Predictions of a model fitted to DFT for known or invented materials.

Q: What does ML-r²SCAN+rVV10 with HSE06 band edges give for a C2/m ZnV2O6(10-1)/Pn-3m Cu2O(110) heterostructure?
A: The valence band offset ΔE_v (positive if lower in Cu2O) is -2.45 eV.

Task: estimate the ML-r²SCAN+rVV10 with HSE06 band edges result for a P43212 Y2Ge2O7(001)/F-43m GaAs(110) heterostructure, fit 2.
Answer: valence band offset ΔE_v (positive if lower in GaAs) -3.58 eV

Task: estimate the ML-r²SCAN+rVV10 with HSE06 band edges result for a Cmce LaOS(110)/Fm-3m CeO2(110) heterostructure.
Answer: valence band offset ΔE_v (positive if lower in CeO2) 2.38 eV

Q: What does ML-r²SCAN+rVV10 with HSE06 band edges give for Fm-3m RbBr(100) on P213 RuGe(100)?
A: The valence band offset ΔE_v (positive if lower in RuGe) is -3.09 eV.

Q: What does ML-r²SCAN+rVV10 with HSE06 band edges give for a P42/ncm AuBr(001)/Fm-3m SrSe(100) heterostructure?
A: The valence band offset ΔE_v (positive if lower in SrSe) is -0.76 eV.

Task: estimate the ML-r²SCAN+rVV10 with HSE06 band edges result for a Pnma Ca3SiO(110)/P41212 SiO2(101) heterostructure.
Answer: valence band offset ΔE_v (positive if lower in SiO2) 5.61 eV

Q: What does ML-r²SCAN+rVV10 with HSE06 band edges give for Fd-3m Ag2MoO4(110) on R-3m Sr3P2O8(01-12)?
A: The valence band offset ΔE_v (positive if lower in Sr3P2O8) is 1.13 eV.

Q: What does ML-r²SCAN+rVV10 with HSE06 band edges give for Fm-3m K2O(110) on F-43m ThNiSn(110), fit 3?
A: The valence band offset ΔE_v (positive if lower in ThNiSn) is -2.69 eV.

Q: What does ML-r²SCAN+rVV10 with HSE06 band edges give for a F-43m AlP(110)/Pnma LaGaO3(110) heterostructure?
A: The valence band offset ΔE_v (positive if lower in LaGaO3) is 2.80 eV.

Q: What does ML-r²SCAN+rVV10 with HSE06 band edges give for Imma SiB3(100) on P63mc CdCl2(0001) [4H polytype]?
A: The valence band offset ΔE_v (positive if lower in CdCl2) is 2.93 eV.

Q: What does ML-r²SCAN+rVV10 with HSE06 band edges give for a R-3c InF3(0001)/P-4m2 HgCdTe2(001) [zincblende (100)] heterostructure?
A: The valence band offset ΔE_v (positive if lower in HgCdTe2) is -5.05 eV.

Q: What does ML-r²SCAN+rVV10 with HSE06 band edges give for a R-3m NaInSe2(10-14)/Fm-3m CaO(100) heterostructure?
A: The valence band offset ΔE_v (positive if lower in CaO) is 0.79 eV.

Task: estimate the ML-r²SCAN+rVV10 with HSE06 band edges result for Pnma Ca3AsN(110) on P-3m1 CaCd2As2(0001), fit 2.
Answer: valence band offset ΔE_v (positive if lower in CaCd2As2) 0.14 eV

Q: What does ML-r²SCAN+rVV10 with HSE06 band edges give for an I-42d CuGaSe2(101)/Pnna GeAsSe(001) heterostructure?
A: The valence band offset ΔE_v (positive if lower in GeAsSe) is 0.80 eV.

Task: estimate the ML-r²SCAN+rVV10 with HSE06 band edges result for Fm-3m Rb2Te(111) on P3121 GeO2(10-11).
Answer: valence band offset ΔE_v (positive if lower in GeO2) 4.16 eV

Task: estimate the ML-r²SCAN+rVV10 with HSE06 band edges result for a P-6m2 GaSe(0001)/I-42d CuAlS2(110) heterostructure.
Answer: valence band offset ΔE_v (positive if lower in CuAlS2) 0.80 eV